These calculated values have been blurred a little, so none is exact

formula & symmetry & system & theory & remark & result \\
\hline
fluorite CeO2 & - & single O vacancy and one Sc atom in place of a host Ce atom side by side & approximate HSE06 & a lower state of Sc_Ce–v_O(0) may be missing; a lower state of v_O(0) may be missing & charge-neutral pair binding energy 2.98 eV \\
bixbyite Sc2O3 & - & nearest-neighbor pair of a vacant oxygen site and fluorine at an oxygen site & approximate HSE06 & - & association energy for F_O(-1) + v_O(-1) + e⁻ → F_O–v_O(-3) -0.06 eV \\
germanium & - & first-neighbour pair formed by B substituting for Ge and one Sn atom in place of a host Ge atom & approximate HSE06 & - & binding energy at E_F = the conduction band's bottom 0.14 eV \\
romarchite (SnO) & - & first-neighbour pair formed by Na on the Sn sublattice and the N_O substitutional defect & approximate HSE06 & - & binding energy (positive if they attract) (N_O(-1) + Na_Sn(-1) → N_O–Na_Sn(-2)) -0.75 eV \\
monoclinic HfO2 & - & Zr on the Hf sublattice immediately neighbouring the H_i defect & approximate HSE06 & - & binding energy of the complex formed via Zr_Hf(0) + H_i(+1) → Zr_Hf–H_i(+1) -0.84 eV \\
wurtzite GaN & P63mc & single Cd atom replacing Ga adjacent to a vacancy left by a missing Ga atom & approximate HSE06 & Cd_Ga–v_Ga(0) can rearrange into a lower defect; the host may rearrange around Cd_Ga–v_Ga(0); Cd_Ga–v_Ga can rearrange into a lower defect & pair binding energy at total charge 0 1.11 eV \\
2H-MoS2 & P63/mmc & N-on-S substitution with a single S vacancy as its nearest neighbour & approximate HSE06 & - & complex binding energy, N_S(0) + v_S(0) → N_S–v_S(0) 1.26 eV \\
wurtzite BeO & - & single O vacancy in the first coordination shell of H at an interstitial site & approximate HSE06 & the atom fills the vacancy & equilibrium binding energy at mid-gap 3.75 eV \\
monoclinic ZrO2 & - & Ca_Zr-Ca_Zr complex & approximate HSE06 & the host may rearrange around Ca_Zr–Ca_Zr(0); the host may rearrange around Ca_Zr(0) & neutral complex dissociation energy 0.37 eV \\
c-BN & - & 1NN complex of one Mg atom in place of a host B atom with a vacancy on the N sublattice & approximate HSE06 & v_N can rearrange into a lower defect & binding energy associated with Mg_B(0) + v_N(+2) → Mg_B–v_N(+2) 3.53 eV \\
corundum (Al2O3) & - & substitutional Si on the Al sublattice beside substitutional Mg on the Al sublattice & approximate HSE06 & some electrons of Mg_Al–Si_Al(-4) may be the host's own; some electrons of Si_Al(-3) may be the host's own & association energy for Mg_Al(-1) + Si_Al(-3) → Mg_Al–Si_Al(-4) -0.58 eV \\
4H-SiC & P63mc & Si replacing a C atom paired with Si substituting for C & approximate HSE06 & - & binding energy (Fermi level at the valence band's top) 1.3 eV \\
CuAu-I ordered InGaAs2 & P-4m2 & Be on Ga's site next to Be on Ga's site, an ordered alloy & approximate HSE06 & Be_Ga–Be_Ga(-2) can rearrange into a lower defect & fixed-charge binding energy (q = -2) -0.47 eV \\
wurtzite ZnO & - & nearest-neighbor pair of an oxygen vacancy and a vacancy on the oxygen site & approximate HSE06 & - & binding energy (positive if they attract) (between neutral defects) 0.14 eV \\
HfZrO4 & Pc & W on Hf's site next to a vacancy of O, an ordered alloy & approximate HSE06 & - & binding energy of the complex formed via W_Hf(-2) + v_O(0) → W_Hf–v_O(-2) 1.63 eV \\
beta-Ga2O3 & - & Cl substituting for O with N substituting for O as its nearest neighbour & approximate HSE06 & - & binding energy (positive if they attract) (Cl_O(+1) + N_O(+1) → Cl_O–N_O(+2)) -0.5 eV \\
quartz (SiO2) & P3221 & vacant O site in the first coordination shell of the O monovacancy & approximate HSE06 & v_O–v_O(+2) may not be converged & fixed-charge binding energy (q = +2) 0.94 eV \\
C-type Y2O3 & - & Al on the Y sublattice as a nearest neighbour of the Al_Y substitutional defect & approximate HSE06 & - & binding energy for all-neutral constituents 0.77 eV \\
diamond cubic Si & Fd-3m & As_Si substitution next to an extra, interstitial chlorine atom & approximate HSE06 & - & binding energy evaluated at the conduction band's bottom 0.8 eV \\
zinc-blende GaAs & F-43m & complex of Mg in place of one Ga atom and substitutional Sn on the Ga sublattice & approximate HSE06 & - & binding energy evaluated at the conduction band's bottom 0.58 eV \\
2H-WS2 & P63/mmc & complex of an extra H atom between lattice sites and the O-on-S substitution at nearest-neighbour separation & approximate HSE06 & - & charge-conserving binding energy for O_S(0) + H_i(+1) → O_S–H_i(+1) 0.74 eV \\
cubic diamond (C) & - & N substituting for C and B on the C sublattice on neighbouring sites & approximate HSE06 & - & binding energy (positive if they attract) (between neutral defects) 5.81 eV \\
zinc-blende InP & - & P atom occupying an In site beside Mg replacing an In atom & approximate HSE06 & - & binding energy in the neutral charge state 0.75 eV \\
InGaZnO4 & P2/m & Hf occupying one In site directly beside the V_Ga defect, an ordered alloy & approximate HSE06 & the host may rearrange around Hf_In–v_Ga(+1); Hf_In–v_Ga can rearrange into a lower defect; the host may rearrange around v_Ga(0); v_Ga can rearrange into a lower defect & pair binding energy (Hf_In(+1) + v_Ga(0) → Hf_In–v_Ga(+1)) 0.01 eV \\